compound; symmetry; system; functional; remark; result
Sr5Ca4Sn3Pb8S20; P21; -; ML-r2SCAN+rVV10; -; valence-band hole effective mass 0.50 m_e
Th3NbSe5O3; R3; -; ML-DFT (r2SCAN); -; estimated E_gap 0.78 eV
Au4Ni2Te; R-3m; -; ML-DFT (r2SCAN); -; E_form 0.05 eV per atom
BaMg3(GeO3)4; R32; vacancy on the O sublattice; ML-r2SCAN with HSE06 band edges; further charges may be stable; (0/-1) defect level above the top of the valence band 4.93 eV
La(111) on a WSi-terminated W5Si3(110) (W5Si3 structure) substrate; -; -; ML-r2SCAN+rVV10; this method failed a lab check; reversible work per unit area to separate the interface into two free surfaces 3.25 J/m²
a-Ge0.13As0.15Se0.48S0.24; -; -; an ML model of a learned potential; -; mass density (ρ) 3.56 g/cc
YGaS3; F222; substitutional Ni impurity at the Ga site; ML-r2SCAN+rVV10 with HSE06 band edges; further charges may be stable; (0/-1) defect level above the top of the valence band 0.92 eV
Hg0.5Zn0.5Se/ZnSe grown on GaAs(001); -; -; ML-HSE06 + SOC; this method failed a lab check; valence band step from ZnSe to Hg0.5Zn0.5Se 0.40 eV